Crystal  Space group  Functional  Maximum local spin magnetic moment μ_spin within a sphere [μ_B]
CrTi4S8  C2/m  ML-DFT-r2SCAN  2.9
ZrNb3Cr12Cu8Bi24Sb8  P4mm  ML-DFT-r2SCAN  3.3